Estimates, from a fitted model

# ML-estimated band gap E_g [eV]; ML-estimated melting point [kelvins]; ML-estimated thermal conductivity [W/(m K)]; ML-estimated Debye temperature [K]; ML-estimated volume per atom [Å³/atom]
GdTlSe2 is 1.61 1500 0.99 176 29.0
KNaS0.3O0.7 is 2.91 990 1.86 332 20.2
Al₂CuAgSe₄ is 2.59 1300 1.10 241 22.8
CaH₃.₆₈K₀.₃₂SO₆ is 7.67 750 1.14 379 10.83
Ag2ZnSn0.9Ge0.1S4 is 2.00 1200 0.91 234 22.7
Na₂PSe₀.₀₉S₂.₉₁ is 3.43 890 1.14 266 22.4
Lu2Se3 is 2.41 2000 3.08 216 27.0
Na₃CrBrO₄ (P4/nmm) is 2.66 950 1.70 292 16.76